Estimated by a model fitted to DFT

* h-BN [P63/mmc], sulfur in place of one nitrogen atom paired with an extra, interstitial chlorine atom: ML-estimated HSE06 pair binding energy (S_N(+1) + Cl_i(-1) → S_N–Cl_i(0)) 1.95 eV
* β-Si3N4, nearest-neighbor pair of a Na atom occupying a Si site and a Lu atom occupying a Si site: ML-estimated HSE06 (remark: shallow levels aren't counted) -3/-4 level, VBM-referenced 3.4 eV
* hexagonal La2O3, Ge on La's site next to P on La's site: ML-predicted HSE06 binding energy (positive if they attract) (Fermi level at mid-gap) 0.56 eV
* ZrN [Fm-3m], Ca migration by the vacancy mechanism, rock-salt, on N's site, paired with a vacancy of N: estimated r2SCAN long-range migration barrier 3.53 eV
* 3C-SiC, As_C-As_Si complex: ML-estimated HSE06 (remark: shallow levels aren't counted) +1/0 thermodynamic level (from VBM) 2.06 eV
* HfSiO4 [I41/amd], Ni_i defect in the first coordination shell of one P atom in place of a host Si atom: estimated HSE06 binding energy when E_F lies at the conduction band's bottom 0.22 eV
* α-Al2O3, Nb interstitial carrying total charge +5: surrogate r2SCAN migration barrier 4.69 eV
* wurtzite AlN [P63mc], single Co interstitial paired with C substituting for N at nearest-neighbour distance: estimated HSE06 binding energy for E_F pinned at the valence band's top 0.01 eV
* Ga2O3 [C2/m], Mo_int with charge +1, β-phase: ML-predicted r2SCAN migration enthalpy 0.56 eV
* bixbyite In2O3, N_O-Cu_i pair: surrogate HSE06 (remark: shallow levels aren't counted) (+1/0) level measured from the valence band maximum 1.86 eV
* wurtzite GaN [P63mc], Re_Ga substitutional defect and one Ti atom in place of a host Ga atom side by side: estimated HSE06 pair binding energy at total charge 0 0.61 eV
* α-quartz SiO2 [P3221], complex of a P_Si substitution and a Cu atom at an interstitial site: ML-HSE06 binding energy (positive if they attract) (between neutral defects) 3.88 eV
* monoclinic HfO2, La_Hf-P_O complex: estimated HSE06 (remark: shallow levels aren't counted) transition level above valence band (+6/+4) 1.28 eV
* YF3 [Pnma], +2 state of Pt atom at an interstitial site, orthorhombic: ML-r2SCAN rate-limiting migration barrier 1.98 eV
* zinc-blende BAs, Br_i in the -1 charge state: ML-estimated r2SCAN kinetic barrier to long-range diffusion 1.48 eV
* HfZrO4 [Pc], one La atom in place of a host Zr atom with Sc substituting for Hf as its nearest neighbour, an ordered alloy: estimated HSE06 (remark: shallow levels aren't counted) ε(+2/+1) referenced to the valence band edge 0.46 eV
* cubic Y2O3 [Ia-3], F_O-Ta_Y complex: surrogate HSE06 binding energy (positive if they attract) (F_O(+1) + Ta_Y(+2) → F_O–Ta_Y(+3)) -0.47 eV
* zinc-blende InP, gallium at an indium site beside beryllium substituting for indium: ML-predicted HSE06 complex binding energy with E_F at the conduction band's bottom -0.06 eV
* germanium, empty Ge lattice site immediately neighbouring the Fe-on-Ge substitution: surrogate HSE06 (remark: shallow levels aren't counted) thermodynamic -1/-2 level above the valence band 0.35 eV
* monoclinic ZrO2 [P21/c], Se on O's site next to interstitial H: ML-predicted HSE06 binding energy evaluated at the host's own trapped hole's level -0.38 eV
* C [Fd-3m], Hf migration by the vacancy mechanism, diamond-cubic, on C's site, paired with a vacancy of C, charge -1: ML-estimated HSE06 migration barrier 8.68 eV
* sphalerite ZnSe, As on Zn's site next to interstitial Fe: ML-predicted HSE06 binding energy for As_Zn(+1) + Fe_i(+1) → As_Zn–Fe_i(+2) -0.12 eV
* ZnS, Zr in interstitial configuration with charge +2, zinc-blende: estimated r2SCAN migration barrier 1.18 eV
* tetragonal GeO2, interstitial Cr next to interstitial H: ML-HSE06 (remark: shallow levels aren't counted) +4/+3 level, VBM-referenced 0.84 eV